Machine-learned estimates follow: all values approximate what the named method would give, and none is a calculation or measurement. Some random noise has been added.

Entry for the nearest-neighbour pair of Bi at a site normally held by Si and Sr substituting for Si in SiGe: surrogate HSE06 neutral-pair binding energy (positive when the pair is more stable than its separate neutral parts) = about 1.1 eV.
The short answer is that the surrogate HSE06 pairwise binding energy for Li at an interstitial site directly beside a single P atom replacing Si in silicon (remark: all defects neutral) is 0.6 eV.
The value we adopt for the surrogate HSE06 pair dissociation energy (energy needed to split the neutral pair into isolated neutral defects) of the 1NN complex of substitutional W with the P_Ge substitutional defect in Ge (Fd-3m) is 1.9 eV.
Result for SiGe, ordered as zinc blende (the real alloy is random) containing an interstitial Ta atom and an interstitial vanadium atom as nearest neighbours, surrogate HSE06 level, binding energy (drop in energy from two distant neutral defects to one neutral pair): 0.8 eV.
Surrogate HSE06 binding energy (cost of moving the two defects far apart, all species neutral) for an interstitial Cr atom and the H_i defect on neighbouring sites in Ge (Fd-3m): about 2.03 eV.
In the surrogate HSE06 description of the Ni-on-Si substitution directly beside Ni at an interstitial site in SiGe (F-43m), the complex binding energy (sum of the two neutral formation energies minus that of the neutral pair) is 2.1 eV.
Property: neutral-pair binding energy (positive when the pair is more stable than its separate neutral parts); system: the Ta-on-Ge substitution in the first coordination shell of an interstitial W atom in SiGe; surrogate HSE06 value: 1.3 eV.
This section concerns a complex of one vacancy and one Bi and one Al on adjoining lattice sites in silicon, whose overall cluster binding energy (all species neutral, positive when more stable than the fully separated parts) in surrogate HSE06 is 3.20 eV.
The binding energy (separated minus paired, all defects neutral) that surrogate HSE06 assigns to a single Co atom replacing Ge and one Pt atom in an interstitial position on neighbouring sites in SiGe is 1.7 eV.
For reference, the surrogate HSE06 defect-defect binding energy for one Re atom in place of a host Ge atom and the Sc-on-Si substitution on neighbouring sites in SiGe, ordered as zinc blende (the real alloy is random) (remark: all defects neutral) is about 1.68 eV.
Entry for a pair of adjacent defects in germanium comprising the Y_Ge substitutional defect and an extra F atom between lattice sites: surrogate HSE06 defect-pair binding energy (all species neutral, positive for attraction) = about 1.42 eV.
The pairwise binding energy that surrogate HSE06 assigns to an interstitial W atom as a nearest neighbour of a single vacancy in silicon (remark: all defects neutral) is about 3.00 eV.
We consider germanium containing a substitutional Sb atom and an interstitial Ru atom as nearest neighbours (remark: all defects neutral), for which the surrogate HSE06 defect-pair binding energy is 0.6 eV.
According to surrogate HSE06, the pair binding energy (energy of the isolated neutral defects minus that of the neutral pair) for Sb on the Si sublattice adjacent to Hf occupying one Si site in SiGe (F-43m) equals 0.5 eV.
Method: surrogate HSE06; property: trapping energy (energy released when the neutral cluster binds one more neutral interstitial); structure: Zr at an interstitial site trapped by a vacancy decorated with four Bi on adjacent substitutional sites in silicon; value: 0.9 eV.
Our surrogate HSE06 estimate of the pair binding strength (energy by which the neutral pair lies below its separate neutral constituents) for SiGe containing one Li atom in an interstitial position and substitutional Li on the Si site as nearest neighbours is 1.53 eV.
